Surrogate-model predictions

According to surrogate r2SCAN+rVV10, Cd(10$\bar{1}$0) on Sr$_{3}$Sn$_{2}$O$_{7}$(100) (remark: this method failed a lab check: work of separation) has an interfacial work of separation of 0.8 J/m².
According to surrogate r2SCAN+rVV10, K(110) on Ta$_{3}$B$_{2}$(100) has an interfacial work of separation of 0.93 J/m².
At the surrogate r2SCAN+rVV10 level, CuSe$_{2}$(010) on Nb$_{3}$Ge(100) shows an interfacial work of separation of 3.19 J/m².
According to surrogate r2SCAN+rVV10, CaWO$_{4}$(112) on Ta$_{2}$O$_{5}$(110) has an interfacial work of separation of 0.75 J/m².
At the surrogate r2SCAN+rVV10 level, Sr$_{4}$P$_{2}$O(101) on Te$_{2}$O$_{5}$(001) shows an interfacial work of separation of 1.2 J/m².
At the surrogate r2SCAN+rVV10 level, Pd$_{3}$S(001) on K$_{3}$AuO(110) (remark: this method failed a lab check: work of separation) shows an interfacial work of separation of 1.49 J/m².
At the surrogate r2SCAN+rVV10 level, La(001)/orthorhombic perovskite-type CaZrO$_{3}$(001) (remark: this method failed a lab check: a work of adhesion's change between two substrates) shows an interfacial work of separation of 1.37 J/m².
At the surrogate r2SCAN+rVV10 level, C2/m Ni3Sn4(100) on Cmcm BaPd(111) shows an interfacial work of separation of 2.15 J/m².
According to surrogate r2SCAN+rVV10, NiSi$_{2}$(111) on La$_{3}$TaO$_{7}$(110) (remark: this method failed a lab check: work of separation) has an interfacial work of separation of 1.56 J/m².
At the surrogate r2SCAN+rVV10 level, Ti(0001)/C40-type NbSi$_{2}$(0001) (remark: this method has passed no lab check, and failed one on pairs that react) shows an interfacial work of separation of 4.58 J/m².
At the surrogate r2SCAN+rVV10 level, SrHfO$_{3}$(010) on CsF(100) shows an interfacial work of separation of 1.63 J/m².
At the surrogate r2SCAN+rVV10 level, Ru(0001)/TiAl-terminated antiperovskite-type Ti$_{3}$AlC(001) (remark: this method has passed no lab check, and failed one on pairs that react) shows an interfacial work of separation of 4.38 J/m².